Compound	Space group	System	Theory	Remark	Result
Mg2SeBr2	R-3m, #166	at 300 K	ML-r2SCAN+rVV10	-	isotopically pure κph 4 W/m-K
MgAu2Al3	R-3m	-	ML-r2SCAN	-	plasma frequency ωp 5.8 eV
interface between HfPt3 and GaSb(100)	-	-	ML-r2SCAN with HSE06 band edges	this method failed a lab check	Ec − EF at the interface 0.4 eV
C3H9AsN6O4	P-1, #2	(001) surface	ML-r2SCAN	-	IP 6.7 eV
Sc2Mg3N4	P6_3/mmc, #194	neutral N vacancy (VN), N-rich	ML-r2SCAN	-	formation energy 3.3 eV
FeAl3La3N	I4_1/amd, #141	-	ML-r2SCAN	-	bulk modulus B 72 GPa
Bi7YSi8O28	C2, #5	(12-1) surface, from the bulk band edges	ML-HSE06	-	IP 7.3 eV
Ga7Pd2Nb3	R-3m, #166	-	ML-r2SCAN	-	bulk modulus B 153 GPa
In2Y4Ca3O12	Cmcm, #63	-	ML-r2SCAN	-	bulk modulus B 133 GPa
KAuO2(011) on Bi2Te3(0001)	-	-	ML-r2SCAN+rVV10 with HSE06 band edges	-	valence band offset Ev(KAuO2) − Ev(Bi2Te3) -0.9 eV
stack of two BaAsS4 monolayers	-	-	ML-r2SCAN+rVV10	this method failed a lab check	separation work 0.28 J/m²
Al2Mg9P8	Cc, #9	-	ML-G0W0 with spin-orbit coupling	-	predicted band-gap energy 2.4 eV
junction between β-AlGaO3 and β-Al1.5In0.25Ga0.25O3 on a (010) β-Al1.5In0.25Ga0.25O3 substrate	-	-	an ML model of a dielectric-dependent hybrid with spin–orbit coupling	this method failed a lab check	conduction band offset Ec(β-Al1.5In0.25Ga0.25O3) − Ec(β-AlGaO3) -0.2 eV
Au4PdZr	C2/m, #12	-	ML-HSE06	-	predicted band-gap energy 0.0 eV
Pd3TiAg2	P-3m1, #164	(0001) surface	ML-r2SCAN	-	specific surface energy 1.1 J/m²
MnBaAsF	P4/nmm, #129	As–Mn antisite pair, charge: 0	ML-r2SCAN	-	site-exchange energy for two neighboring atoms 6.1 eV
amorphous 74.2SiO2-15.1Ga2O3-10.7Nb2O5 (mol%)	-	-	ML-r2SCAN	a learned potential made the glass	low-frequency dielectric constant 6.2
monolayer HfSe2/Ta(110) interface	-	-	ML-r2SCAN+rVV10	-	rigid work of separation 1.9 J/m²
junction between Sr0.5Pb0.5SnO3 and AgTa0.25Sb0.75O3 on a (001) KTaO3 substrate	-	-	an ML model of a dielectric-dependent hybrid with spin–orbit coupling	this method failed a lab check	valence band offset Ev(Sr0.5Pb0.5SnO3) − Ev(AgTa0.25Sb0.75O3) 0.1 eV
WHfSi	Pnma, #62	(102) surface	ML-r2SCAN	-	electron work function 4.1 eV
chalcopyrite MgGeSb2	-	Al at the Ge position (AlGe), in the growth that favours it most	ML-r2SCAN+rVV10 with HSE06 band edges	further charges may be stable	E_form (EF at midgap) 0.0 eV
BaSr2Ge3O3F12	C2	-	ML-HSE06	-	optical dielectric constant 2.4
Sr2K4HCl7	Cmcm, #63	-	ML-HSE06	-	predicted band-gap energy 5.5 eV
junction between MgSe and Al0.125Ga0.875As0.375Sb0.625 on a (110) InP substrate	-	-	ML-HSE06 with spin–orbit coupling	this method failed a lab check	valence band offset Ev(MgSe) − Ev(Al0.125Ga0.875As0.375Sb0.625) -2.4 eV